ML-r2SCAN+rVV10 with HSE06 band edges gives a film of fcc Au(100) on cubic GaAs(100) (remark: this method failed a lab check) an n-type Schottky barrier of 0.9 eV. ML-r2SCAN+rVV10 with HSE06 band edges predicts that a film of fcc Au(111) on rhombohedral LaAlO3(11-20) (remark: this method failed a lab check) has an n-type Schottky barrier of 2.1 eV.